{"formula": "Cu2BaSe2", "sg": "Pnma, No. 62", "case": "Mg-on-Cu substitution, defect formation energy minimized over growth conditions", "xc": "ML-r2SCAN with HSE06 band edges", "remark": "further charges may be stable", "defect formation energy E^f for a mid-gap Fermi level [eV]": 1.51}
{"formula": "Hg2TeRhF10", "sg": "P3221, No. 154", "xc": "ML-r2SCAN", "remark": "without LO-TO splitting", "highest Γ-point phonon frequency [cm^-1]": 589}
{"formula": "amorphous Ge18Sb37S41Se4", "xc": "an ML model of a learned potential", "mass per unit volume [g/cm3]": 4.34}
{"formula": "GaBe19O20", "sg": "P-4m2, No. 115", "xc": "ML-r2SCAN+U", "remark": "without LO-TO splitting", "highest Γ-point phonon frequency [cm^-1]": 1008}
{"formula": "YSc2Ag2", "sg": "P4/mbm", "case": "neutral Y vacancy, Y-rich", "xc": "ML-r2SCAN", "E_form [eV]": 2.05}
{"formula": "Lu4CaNaRbO8", "sg": "Cmc21, No. 36", "xc": "ML-r2SCAN", "effective hole mass [m_e]": 3.5}
{"formula": "Ni2RuSbO6", "sg": "C2/m", "case": "Ru and Sb on each other's sites, charge: 0", "xc": "ML-r2SCAN+U", "defect formation energy E_form of a closely spaced antisite pair [eV]": 0.13}
{"formula": "RuCaBa2O6", "sg": "Fm-3m, No. 225", "xc": "ML-r2SCAN", "resistivity ρ at 300 K [micro-ohm cm]": 103}
{"formula": "Al0.8125Ga0.1875As0.9375Sb0.0625/In0.3125Al0.6875As heterojunction (substrate: GaAs(110))", "xc": "ML-HSE06 + SOC", "remark": "this method failed a lab check", "valence band offset (first layer relative to the second layer) [eV]": -0.08}
{"formula": "ScAl3(100) [Pm-3m] contact on Ba2MgWO6(110) [Fm-3m], coincidence cell 3", "xc": "ML-r2SCAN+rVV10 with HSE06 band edges", "remark": "this method failed a lab check", "electron injection barrier [eV]": 0.26}
{"formula": "(1 1 0)-oriented Th2Hf4La3N11 surface", "sg": "P4bm, No. 100", "xc": "ML-r2SCAN", "surface energy [J/m^2]": 1.41}
{"formula": "Si–H glass (37 at.% Si and 63 at.% H, 1.818 g/cc)", "xc": "ML-r2SCAN", "remark": "a learned potential made the glass", "ε(0)": 7.12}
{"formula": "V2O5(001) [P21/m] deposited on SiO2(001) [I-42d], coincidence cell 2", "xc": "ML-r2SCAN+rVV10 with HSE06 band edges", "valence band offset (film relative to the substrate) [eV]": 0.21}
{"formula": "In2BeTe4", "sg": "I-4, No. 82", "xc": "ML-HSE06", "estimated E_gap [eV]": 1.75}
{"formula": "hcp tungsten", "case": "As in dilute solid solution", "xc": "ML-r2SCAN", "solution energy referenced to the solute's elemental chemical potential [eV]": 1.88}
{"formula": "PdIrLa2", "sg": "Amm2, No. 38", "xc": "ML-r2SCAN", "formation energy from the elements [eV/atom]": -0.83}
{"formula": "In0.625Al0.25Ga0.125P/Al0.375Ga0.625As heterojunction (substrate: GaAs(001))", "xc": "ML-HSE06 + SOC", "remark": "this method failed a lab check", "conduction band offset (second layer relative to the first layer) [eV]": 0.08}
{"formula": "Mn2Ru3Ge(PO4)6", "sg": "R3", "xc": "ML-HSE06", "shear elastic modulus [GPa]": 59}
{"formula": "Rh2Ni9Sb", "sg": "P4/mmm, No. 123", "xc": "ML-r2SCAN", "shear elastic modulus [GPa]": 87}
{"formula": "NiGeB2O6", "sg": "P2/c, No. 13", "xc": "ML-r2SCAN+U", "shear elastic modulus [GPa]": 120}
{"formula": "NbPt gate on HfO2, with 7 interfacial O atoms per nm²", "xc": "ML-r2SCAN", "remark": "a learned potential made the glass", "unrelaxed work of adhesion [J/m^2]": 3.54}
{"formula": "AlCuSeS", "sg": "Cc, No. 9", "xc": "ML-r2SCAN", "static dielectric constant κ": 8.4}
{"formula": "ZrZnCdLi2O5", "sg": "P21, No. 4", "xc": "ML-SCAN", "formation energy from the elements [eV/atom]": -2.32}
{"formula": "Mg2Er on AlGaAs2(001)", "xc": "ML-r2SCAN", "interfacial energy σ [J/m^2]": -0.97}